Formula	Symmetry	Case	Functional	Remark	Result
orthorhombic CoPd$_2$Ga$_8$	No. 42	-	ML-r²SCAN	-	ΔE$_f$ -0.27 eV/atom
Pnnm CrB4(101) on F-43m AlAs(110)	-	-	ML-r2SCAN+rVV10	this method failed a lab check	ideal work of separation 1.53 J m⁻²
CdF$_2$(111) (Fm$\bar{3}$m) with a SrV$_2$O$_6$(100) (Pnma) overlayer	-	-	ML-r2SCAN+rVV10 with HSE06 band edges	-	barrier height for holes going from SrV$_2$O$_6$ to CdF$_2$ -1.07 eV
cubic ordered CdTe$_{0.75}$Se$_{0.25}$	No. 215	$\mathrm{Cd_{i}}$ diffusion, ion charge: 2, path: the easiest	ML-r2SCAN+rVV10 on a learned potential's paths	-	diffusion energy barrier 0.51 eV
AlN(0001) contacted by Ta$_3$Au	-	-	ML-r²SCAN	-	specific interface energy γ$_i$ 2.25 J m⁻²
orthorhombic Ho$_4$GaSbS$_9$	No. 41	-	ML-r²SCAN	-	CBM effective mass 2.65 m_0
triclinic Cs$_8$VAs$_{14}$O$_3$F	No. 1	-	ML-HSE	-	predicted bandgap energy 1.78 eV
amorphous Ir38Mg34Nb28 oxide	-	-	ML-r2SCAN+rVV10	a learned potential made the glass	density ρ 6.00 g/cm³
tetragonal ZnIn$_2$SnP$_4$	No. 121	-	ML-HSE	-	optical permittivity ε$_{opt}$ 9.4
a-Al$_{0.39}$La$_{0.33}$In$_{0.28}$O$_x$N$_y$ (N/(N+O) = 0.09)	-	-	ML-r2SCAN+rVV10	a learned potential made the glass	density ρ 5.41 g/cm³
Pt$_3$Sn(111) on a BaSO$_4$(100) (baryte type) substrate	-	-	ML-r2SCAN+rVV10 with HSE06 band edges	-	electron injection barrier 3.90 eV
(11$\bar{2}$3)-oriented trigonal KRuTeO$_6$ surface	No. 149	from the bulk band edges	ML-HSE	-	ionisation energy 7.32 eV
Ni in Au at 500 K	-	-	ML-r²SCAN	-	free energy of grain boundary segregation -0.16 eV
rhombohedral In$_3$IrO$_6$	No. 148	$\mathrm{Mn_{i}}$	an ML model of the study of a defect (r2SCAN, against HSE06's band edges)	further charges may be stable	E$_{form}$ (mid-gap Fermi level, growth conditions favoring the defect) 3.36 eV
Ag2GaTe3	Cc	-	ML-r²SCAN	-	ΔE$_f$ -0.20 eV/atom
(001)-oriented orthorhombic Sn$_2$LaO$_3$ surface	No. 71	-	ML-r²SCAN	-	workfunction 4.10 eV